# Machine-learning estimates for real and hypothetical materials (not simulated directly)

formula & symmetry & case & theory & remark & result \\
\hline
AuCu on Si(001) & - & - & ML-DFT (r2SCAN) & - & interface energy 0.63 J/m² \\
ordered Mg0.5Zn1.5B & P6/mmm & - & ML-DFT (r2SCAN) & - & plasma frequency 6.21 eV \\
Al0.0625Ga0.9375As0.0625Sb0.9375/CdMgSe (Cd content 18.75%) on a (110) GaSb substrate & - & - & ML-HSE06 + spin-orbit coupling & this method failed a lab check & hole barrier from the first layer into the second 2.18 eV \\
largely disordered ReTl/a-HfO2 & - & - & ML-DFT (r2SCAN) & a learned potential made the glass; this method failed a lab check & effective work function 4.07 eV \\
Au(111)/rock salt-type NaF(001) interface & - & - & ML-r²SCAN+rVV10 with HSE06 band edges & - & electron barrier 5.02 eV \\
magnesium tin nitride & I-42d & point defect Li_Mg & ML-r²SCAN with HSE06 band edges & further charges may be stable & transition level above valence band (0/-1) 0.78 eV \\
La2AgAl3 & R-3m & neutral point defect v_Ag, Ag-rich limit & ML-DFT (r2SCAN) & - & defect formation energy 1.23 eV \\
Sr8Sb4Br3F & Immm & - & ML-r²SCAN+rVV10 & - & shear modulus 17.8 GPa \\
amorphous 40.8Al2O3·36.6TeO2·22.5HfO2 & - & - & ML-r²SCAN+rVV10 & a learned potential made the glass & formation energy -2.72 eV/atom \\
MgPtF6 & C2/m & - & ML-DFT (r2SCAN) & - & energy of formation -2.37 eV/atom \\
Ba8Ag2C & C2/m & - & ML-DFT (r2SCAN) & - & shear modulus 5.1 GPa \\
SrBNbO5 & P3221 & - & ML-DFT (r2SCAN) & - & static permittivity 16.6 \\
a-Ge9Si10Sb3Te78 & - & - & ML-r²SCAN+D3 & a learned potential made the glass & formation energy 0.07 eV/atom \\
BaHgS2 & R-3m & (10-14) surface & ML-r²SCAN+rVV10 & - & ionization energy 5.20 eV \\
Na2Li2TiO4 & P-1 & - & ML-DFT (r2SCAN) & - & shear modulus 31.6 GPa \\
LaAlO3/NaSbO3 on a (001) NdGaO3 substrate & - & - & an ML model of a dielectric-dependent hybrid + spin-orbit coupling & this method failed a lab check & hole barrier from the first layer into the second 0.80 eV \\